Learned estimates of DFT results for materials that may not exist.

Formula & Space group & Theory & Result \\
\hline
MgAlO(BO$_3$) & #12 & ML-r²SCAN & ε$_s$ 7.8 \\
glassy 58.2SiO$_2$·26.6La$_2$O$_3$·15.2TiO$_2$ & - & an ML model of a learned potential & specific mass 4.35 g/cm^3 \\